Approximate values: calculated results with some random noise added.

Q: What is the approximate r²SCAN metastable charge-state transition level (3+/2+) referenced to the VBM for the N_{O}-H_{i} associate in monoclinic HfO2? A: about -0.37 eV.
According to approximate HSE, the metastable charge-state transition level (2+/+) referenced to the VBM for Al on Ga's site next to N on O's site in InGaZnO4 (P2/m, an ordered alloy) equals 1.6 eV.
For reference, the approximate PBE0 metastable charge-state transition level (2+/+) referenced to the VBM for the C_{O}-C_{O} associate in HfZrO4 (#7, an ordered alloy) (remark: a level of C_O–C_O may be missing) is about 4.1 eV.
Entry for the P_{C}-C_{i} associate in diamond (C) (remark: P_C–C_i(0) is lower with its parts further apart; the host may rearrange around P_C–C_i(-1)): approximate r²SCAN metastable charge-state transition level (0/-) referenced to the VBM = 1.71 eV.
System: a Mg_{Hf} center in baddeleyite-type HfO2; functional: approximate r²SCAN; metastable charge-state transition level (-/2-) referenced to the VBM: about 0.1 eV.
This section concerns the Cl_{O}-Si_{Zr} associate in monoclinic ZrO2 (#14), whose metastable charge-state transition level (+/0) referenced to the VBM in approximate HSE is 4.91 eV.
In this work, the metastable charge-state transition level (2-/3-) referenced to the VBM for the Sn_{Hf}-Ti_{Hf} associate in monoclinic HfO2 at the approximate HSE level is about 4.3 eV.
What does approximate HSE give for the metastable charge-state transition level (0/-) referenced to the VBM of the Mg_{Ti}-H_{i} associate in rutile (TiO2) (remark: sensitive to the host's soft mode)? about -0.3 eV.
For the C_{N}-C_{Si} associate in β-Si3N4, the metastable charge-state transition level (2-/3-) referenced to the VBM expected from approximate HSE is 4.63 eV.
With approximate PBE0, the metastable charge-state transition level (0/-) referenced to the VBM for Hf on La's site next to Hf on La's site in hexagonal La2O3 (P-3m1) (remark: a level of Hf_La–Hf_La(-1) may be missing) is about 5.0 eV.
With exchange and correlation described by approximate r²SCAN, the metastable charge-state transition level (0/-) referenced to the VBM for the La_{Zr}-N_{O} associate in HfZrO4 (#7, an ordered alloy) is 1.84 eV.
Approximate r²SCAN | the Se_{As}-Si_{Ga} associate in GaAs | metastable charge-state transition level (2+/+) referenced to the VBM | 0.55 eV
In the approximate r²SCAN description of Al on Y's site next to interstitial O in cubic Y2O3 (Ia-3), the metastable charge-state transition level (0/-) referenced to the VBM is about 2.28 eV.
The value we adopt for the approximate r²SCAN metastable charge-state transition level (0/-) referenced to the VBM of a K_{i} center in quartz (SiO2) (#154) (remark: the host may rearrange around K_i(-1)) is 5.18 eV.
